A fitted model's guesses for known or invented materials (not simulated directly)

Calculations on a neutral cobalt vacancy in Co$_4$CO$_4$ (space group Cmc2$_1$) (cobalt-rich environment) with ML-r²SCAN yield an energy of formation of 1.7 eV.

With ML-HSE06 with spin–orbit coupling, we obtain for a Ga$_{0.5}$Al$_{0.5}$As/In$_{0.875}$Ga$_{0.125}$As$_{0.1875}$P$_{0.8125}$ heterostructure, (001) orientation, at the in-plane lattice constant of GaAs (remark: this method failed a lab check) a band offset VBM(Al$_{0.5}$Ga$_{0.5}$As) − VBM(In$_{0.875}$Ga$_{0.125}$As$_{0.1875}$P$_{0.8125}$) of -0.1 eV.

With ML-HSE06 with spin–orbit coupling, we obtain for GaAs/In0.1875Al0.25Ga0.5625As on Zn0.625Cd0.375S0.125Se0.875(110) (remark: this method failed a lab check) a band offset VBM(GaAs) − VBM(In$_{0.1875}$Al$_{0.25}$Ga$_{0.5625}$As) of 0.2 eV.

With ML-r²SCAN, we obtain for MgBeF$_4$ (space group Cmcm) a hole effective mass m$_h$* of 6 m0.

With ML-r²SCAN with hybrid band edges, we obtain for the monolayer MoS$_2$–a-Ta$_{0.9}$Ti$_{0.1}$O$_{2.45}$ interface (remark: a learned potential made the glass; this method failed a lab check) a conduction band offset (CBO, Ta$_{0.9}$Ti$_{0.1}$O$_{2.45}$ relative to MoS$_2$) of 1.0 eV.

With ML-r²SCAN, we obtain for the (10$\bar{1}$3) surface plane of V$_2$Ru$_4$SnGe (space group P$\bar{3}$m1) a surface energy per unit area of 1.9 J/m^2.

With ML-r²SCAN, we obtain for the Nb$_4$N$_5$/CdTe(001) metal-semiconductor junction an interfacial energy γ of 1.3 J/m^2.

With ML-r²SCAN+rVV10, we obtain for Rb$_2$Zr$_2$CO$_3$ (space group P1) an estimated band gap of 2.0 eV.

Calculations on the (331) surface plane of AlTe (space group Fm$\bar{3}$m) with ML-r²SCAN+rVV10 yield a surface energy per unit area of 0.3 J/m^2.

Calculations on Ag8CaO5 (space group R-3m) (carriers: both) with ML-HSE06 with spin-orbit coupling where it matters, averaged at 300 K yield an average effective mass of holes with the HSE06 hybrid functional of 1.6 m0.

Calculations on Ni(001)/VB(111) (CrB structure) with ML-r²SCAN+rVV10 (remark: this method failed a lab check) yield an ideal work of separation of 5.1 J/m^2.

With ML-r²SCAN with HSE06 band edges, we obtain for nitrogen on the sulfur site in Cd$_4$BeS$_5$ (space group I$\bar{4}$) (remark: further charges may be stable) a (1+/0) donor level above the valence band of 0.5 eV.

With ML-r²SCAN+rVV10, we obtain for NaTiTaO5 (space group P-1) an estimated band gap of 3.5 eV.

With ML-r²SCAN+rVV10 with HSE06 band edges, we obtain for AuIn$_2$(111)/monolayer BiOBr (remark: this method failed a lab check) an electron injection barrier of -0.4 eV.

Calculations on Al15AuN16 (space group P63mc) with ML-HSE06+D3 yield an estimated band gap of 1.3 eV.

With ML-r²SCAN, we obtain for the (110) surface plane of CeMnCrB$_6$ (space group Imm2) a surface energy per unit area of 2.4 J/m^2.

With ML-r²SCAN+rVV10, we obtain for amorphous Zn-W-Ge-O (cation ratio Zn:W:Ge = 54:34:12) (remark: a learned potential made the glass) an elastic modulus (E) of 57 GPa.

Calculations on Ag$_2$CdSiSe$_4$ (space group I$\bar{4}$2m) (temperature: 300) with ML-r²SCAN yield an isotopically pure average lattice thermal conductivity at 300 K (r2SCAN, BTE) of 0.5 W/mK.

Calculations on K$_3$Cu$_3$Th$_2$S$_7$ (space group Cmcm) with ML-GW (G0W0@r²SCAN) yield an estimated band gap of 2.3 eV.

Calculations on Tc3Mn on amorphous Al2O3 with ML-r²SCAN (remark: a learned potential made the glass) yield an unrelaxed W$_{sep}$ of 2.2 J/m^2.

Calculations on antiperovskite Na$_3$OCl(110) contacted by orthorhombic PtSi(011) with ML-r²SCAN+rVV10 with HSE06 band edges (remark: this method failed a lab check) yield an electron injection barrier of 1.1 eV.

Calculations on the Ca impurity in Cu at T = 750 K with ML-r²SCAN yield an intergranular segregation free energy of -1.3 eV.

Calculations on K on Sb's site in KSbS2 (space group R-3m) (in the growth that favours it most) with ML-r²SCAN+rVV10 with HSE06 band edges (remark: further charges may be stable) yield an E$_{form}$ (E$_F$ at midgap) of 0.4 eV.

With ML-r²SCAN+rVV10, we obtain for I4/mmm ZrAl3(001) on Fm-3m SrS(100) (remark: this method failed a lab check) an ideal work of separation of 0.8 J/m^2.